At the ML-r²SCAN+rVV10 level, Sr₃Te₂S in I4/mmm shows a m_e* of 0.4 m_e.
At the ML-r²SCAN, without spin-orbit coupling, over all directions level, MgGeN2 in Cmce shows a m_e* of 0.27 m_e.